{"compound": "C8Os3ReTb4", "space_group": "Fmmm", "method": "ML-DFT-r2SCAN", "interband imaginary permittivity ε″ at 5 eV": 8.3}
{"compound": "Mg6O2SiTe3", "space_group": "C2/m", "method": "ML-r²SCAN+rVV10", "interband imaginary permittivity ε″ at 5 eV": 7.4}